Output of a DFT surrogate

| Formula | Symmetry | Functional | Birefringence at 589 nm |
|---|---|---|---|
| Cs2RbCaCl5 (cesium rubidium calcium chloride) | P4/mmm, No. 123 | ML-r²SCAN+rVV10 shifted to the HSE06 gap | 0.0086 |
| H10O12Pb3Sn12 | C2/c, No. 15 | ML-r²SCAN shifted to the HSE06 gap+SOC | 0.114 |
| LiNa2InCl6 (lithium sodium indium chloride) | R3, No. 146 | ML-r²SCAN shifted to the HSE06 gap | 0.0030 |
| potassium metaarsenate | Pbcn, No. 60 | ML-r²SCAN shifted to the HSE06 gap | 0.042 |
| Ga2Al4O9 (gallium aluminum oxide) | P6_3cm, No. 185 | ML-r²SCAN shifted to the HSE06 gap | 0.0149 |
| O11Sc2Te4 | C2/c, No. 15 | ML-r²SCAN shifted to the HSE06 gap | 0.194 |
| BaInO9OsTa | P-1, No. 2 | ML-r²SCAN shifted to the HSE06 gap | 0.191 |
| FMoO5RbTi | Ima2, No. 46 | ML-r²SCAN shifted to the HSE06 gap | 0.153 |